single-layer zirconium diselenide on a tantalum(111) electrode was studied in ML-r2SCAN+rVV10, where its ideal work of separation (unrelaxed) equals 2.25 J/m². Within ML-HSE06, F on the O site (F_O) in EuBe3O4 in No. 190 (remark: further charges may be stable) is found to have a trap level Et − Ev (+/0) of 2.56 eV. Ca8YCr7F40 in P-1 was studied in ML-r2SCAN+U, where its predicted Eg equals 3.51 eV. The (131) surface of YCuGe2 in Cmcm was studied in ML-r2SCAN, where its surface energy per unit area equals 0.83 J/m². an yttrium monosilicide/InAlP2(110) Schottky contact was studied in ML-r2SCAN, where its interfacial energy equals -0.44 J/m². Within ML-r2SCAN+U, Au8RuV7O32 in No. 35 is found to have a formation enthalpy of -1.27 eV per atom. melt-quenched amorphous Zr62As38 was studied in ML-r2SCAN+rVV10 (remark: a learned potential made the glass), where its formation energy relative to the pure elements equals -0.94 eV per atom. Zn on Al's site in AlTaS4 in Pbcn was studied in an ML model of the study of a defect (r2SCAN, against HSE06's band edges, with one trapped carrier's self-interaction removed) (remark: further charges may be stable), where its energy of formation of the defect with the Fermi energy at the gap centre, in the growth limit that favours it equals 0.88 eV. Ru(0001) on KTaO3(110) (cubic perovskite structure) was studied in ML-r2SCAN+rVV10 with HSE06 band edges, where its Schottky barrier Φn equals -0.07 eV. Within ML-r2SCAN+rVV10, Cs8H2O7 in No. 2 is found to have a predicted Eg of 2.13 eV. Zr6Ge2Si in No. 189 was studied in ML-r2SCAN, where its intraband plasma energy at the r2SCAN level equals 2.78 eV. The Ra_Ru + Ru_Ra antisite pair in Ra2Ru3O8 in No. 12 (charge: 0) was studied in ML-r2SCAN, where its site-exchange energy for two neighboring atoms equals 4.24 eV.